## Si0.90625Ge0.09375/Si0.59375Ge0.40625 on Ge(001)
ML-HSE06 + SOC results
remark: this method failed a lab check
electron barrier from the first layer into the second: 0.28 eV

## InxGa1−xAs (x = 0.875)/InxAl1−xAs (x = 0.1875) heterojunction (substrate: Zn0.0625Cd0.9375Se(110))
ML-HSE06 + SOC results
remark: this method failed a lab check
electron barrier from the first layer into the second: 0.86 eV

## AlxGa1−xN (x = 0.5625)/InxGa1−xN (x = 0.25) heterojunction (substrate: GaN(10−10))
ML-HSE06 + SOC results
remark: this method failed a lab check
electron barrier from the first layer into the second: -1.16 eV

## ZnSe/Si0.6875Ge0.28125Sn0.03125 heterojunction (substrate: GaAs(001))
ML-HSE06 + SOC results
remark: this method failed a lab check
electron barrier from the first layer into the second: -0.32 eV

## In0.25Ga0.75As0.3125Sb0.6875/InAs heterojunction (substrate: AlSb(001))
ML-HSE06 + SOC results
remark: this method failed a lab check
electron barrier from the first layer into the second: -0.45 eV

## AlSb/In0.25Al0.125Ga0.625As0.125Sb0.875 heterojunction (substrate: GaSb(001))
ML-HSE06 + SOC results
remark: this method failed a lab check
electron barrier from the first layer into the second: -0.55 eV

## In0.9375Ga0.0625P0.4375Sb0.5625/GaAs1−xPx (x = 0.5625) heterojunction (substrate: In0.0625Al0.9375P(001))
ML-HSE06 + SOC results
remark: this method failed a lab check
electron barrier from the first layer into the second: 0.82 eV

## Hg0.6875Zn0.3125Se0.125Te0.875/In0.375Ga0.625As0.625P0.375 heterojunction (substrate: CdTe(001))
ML-HSE06 + SOC results
remark: this method failed a lab check
electron barrier from the first layer into the second: -0.14 eV

## In0.375Al0.4375Ga0.1875As/AlxGa1−xAs (x = 0.4375) heterojunction (substrate: InAs(001))
ML-HSE06 + SOC results
remark: this method failed a lab check
electron barrier from the first layer into the second: 0.12 eV

## InP/In0.4375Al0.1875Ga0.375As on InP(001)
ML-HSE06 + SOC results
remark: this method failed a lab check
electron barrier from the first layer into the second: -0.10 eV

## InxGa1−xAs (x = 0.8125)/AlxGa1−xSb (x = 0.75) heterojunction (substrate: GaSb(001))
ML-HSE06 + SOC results
remark: this method failed a lab check
electron barrier from the first layer into the second: 1.39 eV

## In0.375Ga0.625As0.3125Sb0.6875/In0.5Al0.5As0.5Sb0.5 heterojunction (substrate: Cd0.0625Mg0.9375Se(110))
ML-HSE06 + SOC results
remark: this method failed a lab check
electron barrier from the first layer into the second: 0.29 eV

## In0.3125Ga0.6875As0.5Sb0.5/Zn0.25Cd0.375Mg0.375S heterojunction (substrate: Si(001))
ML-HSE06 + SOC results
remark: this method failed a lab check
electron barrier from the first layer into the second: 0.03 eV

## Si1−xGex (x = 0.34375)/Si1−xGex (x = 0.8125) heterojunction (substrate: Si(001))
ML-HSE06 + SOC results
remark: this method failed a lab check
electron barrier from the first layer into the second: 0.19 eV

## Zn0.6875Cd0.3125Se/Zn0.0625Mg0.9375Se on InP(001)
ML-HSE06 + SOC results
remark: this method failed a lab check
electron barrier from the first layer into the second: 0.73 eV

## InxAl1−xAs (x = 0.5)/AlAs1−xSbx (x = 0.6875) heterojunction (substrate: InAs(001))
ML-HSE06 + SOC results
remark: this method failed a lab check
electron barrier from the first layer into the second: 0.58 eV

## AlxGa1−xAs (x = 0.3125)/In0.125Al0.75Ga0.125As heterojunction (substrate: InP(001))
ML-HSE06 + SOC results
remark: this method failed a lab check
electron barrier from the first layer into the second: 0.25 eV

## Al0.0625Ga0.9375As0.0625Sb0.9375/InxAl1−xAs (x = 0.1875) heterojunction (substrate: GaAs(001))
ML-HSE06 + SOC results
remark: this method failed a lab check
electron barrier from the first layer into the second: -0.02 eV

## In0.8125Ga0.1875As0.0625P0.9375/Al0.625Ga0.375As0.5Sb0.5 on GaAs(001)
ML-HSE06 + SOC results
remark: this method failed a lab check
electron barrier from the first layer into the second: 0.34 eV

## In0.6875Ga0.3125P/Al0.6875Ga0.3125As on Si(001)
ML-HSE06 + SOC results
remark: this method failed a lab check
electron barrier from the first layer into the second: 0.14 eV

## Ge1−xSnx (x = 0.125)/Si0.875Ge0.0625Sn0.0625 heterojunction (substrate: In0.875Al0.125As(001))
ML-HSE06 + SOC results
remark: this method failed a lab check
electron barrier from the first layer into the second: -0.12 eV

## Al0.75Ga0.25As0.3125P0.5625Sb0.125/In0.375Al0.25Ga0.375As0.5625P0.4375 on ZnSe0.9375Te0.0625(110)
ML-HSE06 + SOC results
remark: this method failed a lab check
electron barrier from the first layer into the second: 0.06 eV

## MgxZn1−xO (x = 0.25)/In0.0625Al0.5625Ga0.375N heterojunction (substrate: GaN(10−10))
ML-HSE06 + SOC results
remark: this method failed a lab check
electron barrier from the first layer into the second: 0.43 eV

## CdS/Zn0.1875Cd0.25Mg0.5625Te on ZnTe(001)
ML-HSE06 + SOC results
remark: this method failed a lab check
electron barrier from the first layer into the second: 1.30 eV